Calculated results with some random noise added

According to approximate HSE06, a nearest-neighbor pair of an O atom at an interstitial site and substitutional Hf on the Al sublattice in alpha-Al2O3 has a binding energy (positive if they attract) (between neutral defects) of 3.29 eV.